All results below come from a machine-learned surrogate that estimates what the named method would give; none is a calculation or measurement. Some random noise has been added.

Next is a single B atom replacing Ge at the interface of amorphous Ti0.8Zr0.2O2 on Ge(001) (remark: an idealized interface; a learned potential made the glass), where estimated r2SCAN puts the dopant segregation energy (positive if the dopant prefers the semiconductor interior to every interface site) at -1.79 eV.
Result for the amorphous HfO2/Si(001) heterointerface hosting interstitial C (remark: an idealized interface; a learned potential made the glass), estimated r2SCAN level, segregation energy (minimum dopant energy over interface sites minus its energy within the semiconductor): about 0.2 eV.
Question: For Te substituting for Si placed at the Mg (hcp)-on-Si(001) interface (remark: an idealized interface), what is the segregation energy (final minus initial energy as the dopant leaves the semiconductor interior for the best interface site) in estimated r2SCAN? Answer: about -2.0 eV.
For reference, the estimated r2SCAN best-site segregation energy for the PtGe2/Si(001) heterointerface hosting the Pd_i defect (remark: an idealized interface) is -1.7 eV.
Checked the estimated r2SCAN segregation energy for the F_i defect sitting between the Y5Sn3 film and the Si(001) surface (remark: an idealized interface) and got -2.5 eV.
The table lists the estimated r2SCAN segregation energy (energy change on moving the dopant from inside the semiconductor to its most stable interface site) for Mg occupying one Si site in the interfacial region of LaGe/Si(111) (remark: an idealized interface) as -2.8 eV.
Estimated minimum segregation energy (interface minus semiconductor interior, at the most favourable site) for N occupying one Si site sitting between the MgIn film and the Si(001) surface (remark: an idealized interface) (estimated r2SCAN): -2.7 eV.
Property: minimum segregation energy (interface minus semiconductor interior, at the most favourable site); system: one C atom in place of a host Ge atom at the junction of ScPd3 and Ge(111) (remark: an idealized interface); estimated r2SCAN value: -0.4 eV.
The estimated r2SCAN functional places the interfacial segregation energy for interstitial Pt at an interface site in the In/SiGe(001) stack (remark: an idealized interface) at -2.8 eV.
The value we adopt for the estimated r2SCAN segregation energy per dopant atom of the Cl interstitial at the PdGe/Si(001) interface (remark: an idealized interface) is -1.8 eV.
In the case of B occupying one Si site where CaAl2 meets Si(111) (remark: an idealized interface), the interface segregation energy from estimated r2SCAN is -0.4 eV.
Estimated energy of segregation (dopant at the optimal interface site minus dopant in the semiconductor) for one Si atom in place of a host Ge atom at the interface between Ag (fcc) and Ge(001) (remark: an idealized interface) (estimated r2SCAN): -0.2 eV.
For the segregation energy (dopant energy at the best interface site minus that inside the semiconductor) for the amorphous Al0.5Ca0.5O0.91N0.23/Si3Ge(001) heterointerface hosting the Sc interstitial (remark: an idealized interface; a learned potential made the glass), the estimated r2SCAN value is about -2.2 eV.
The predicted energy of segregation (dopant at the optimal interface site minus dopant in the semiconductor) for Sn occupying one Si site at the interface of amorphous Ta0.7La0.3O2.2 on Si(001) (remark: an idealized interface; a learned potential made the glass), using estimated r2SCAN, is about 0.58 eV.
The predicted interface segregation energy for Cr at an interstitial site at the junction of Sn and Si(001) (remark: an idealized interface), using estimated r2SCAN, is -0.4 eV.
The value we adopt for the estimated r2SCAN segregation energy (dopant energy at the best interface site minus that inside the semiconductor) of one Zr atom in an interstitial position in the interfacial region of Ga/Si(001) (remark: an idealized interface) is -2.3 eV.
Estimated r2SCAN puts the segregation energy (negative when the best interface site is more stable than a site inside the semiconductor) for interstitial Fe at the plane of contact between Mo3Ge and Si(111) (remark: an idealized interface) at about -2.5 eV.
Applied to a single In atom replacing Ge at the junction of Ca5Si3 and Ge(001) (remark: an idealized interface), estimated r2SCAN gives the segregation energy as -0.9 eV.
